Read every value below as a machine-learned estimate of what the stated method would give, not as a calculation or measurement. Some random noise has been added.

In the case of an extra sodium atom between lattice sites at the La₅Si₃/Si(100) interface (remark: an idealized interface), the segregation energy per atom (most stable interface position minus a position inside the semiconductor) from ML-estimated DFT-r2SCAN is -0.80 eV.
Within ML-estimated DFT-r2SCAN, the bulk-to-interface transfer energy (dopant energy at the best interface site minus that in the semiconductor) for a substitutional gallium atom sitting between the CaGe₂ film and the Si(111) surface (remark: an idealized interface) comes to -0.2 eV.
The bulk-to-interface transfer energy (dopant energy at the best interface site minus that in the semiconductor) that ML-estimated DFT-r2SCAN assigns to interstitial sulfur at the ZrSi₂ (C49)/Si(110) interface (remark: an idealized interface) is -2.80 eV.
Question: For germanium substituting for Si at the interface of YIn on Si(111) (remark: an idealized interface), what is the interfacial dopant segregation energy in ML-estimated DFT-r2SCAN? Answer: -0.23 eV.
ML-estimated DFT-r2SCAN predicts the segregation energy (dopant energy at the best interface site minus that inside the semiconductor) for an interface between TaAl₃ and Si(100) containing substitutional boron on the Si site (remark: an idealized interface) to be -1.04 eV.
Property: interfacial segregation energy; system: the ScNiSi (relaxed from COD 1523283)/Si(100) heterointerface hosting one iron atom in an interstitial position (remark: an idealized interface); ML-estimated DFT-r2SCAN value: -2.0 eV.
Question: For selenium on the Ge sublattice in the interfacial region of Pt₂Ga₃/Ge(100) (remark: an idealized interface), what is the dopant segregation energy in ML-estimated DFT-r2SCAN? Answer: -1.8 eV.
Our ML-estimated DFT-r2SCAN estimate of the best-site segregation energy (interface minus semiconductor interior) for interstitial zirconium at the plane of contact between YTe and Si(111) (remark: an idealized interface) is -1.3 eV.
The entry for the Dy₀.₉Si₀.₁O₁.₅₅/SiGe(100) interface with arsenic substituting for Si (remark: an idealized interface; a learned potential made the glass) records the ML-estimated DFT-r2SCAN interfacial segregation energy as about -0.7 eV.
For the HfSi (FeB type)/SiGe(110) interface with interstitial tantalum (remark: an idealized interface), the best-site segregation energy expected from ML-estimated DFT-r2SCAN is about -3.5 eV.
For the Al₀.₆Ti₀.₄O₁.₇/Si(100) interface with interstitial tungsten (remark: an idealized interface; a learned potential made the glass), the interface segregation energy (lowest-energy interface site minus semiconductor bulk site) expected from ML-estimated DFT-r2SCAN is -0.2 eV.
Using ML-estimated DFT-r2SCAN, we find that the dopant segregation energy (positive if the dopant prefers the semiconductor interior to every interface site) for substitutional tellurium on the Si site at the interface that Si(110) forms with NiSi₂ (remark: an idealized interface) is -1.12 eV.
The entry for Er₅Si₃ on Ge(111) with interstitial hafnium at the interface (remark: an idealized interface) records the ML-estimated DFT-r2SCAN best-site segregation energy as -2.52 eV.
Result for substitutional sulfur on the Ge site at the interface between Ru (hcp) and Ge(110) (remark: an idealized interface), ML-estimated DFT-r2SCAN level, segregation energy (final minus initial energy as the dopant leaves the semiconductor interior for the best interface site): about -2.4 eV.
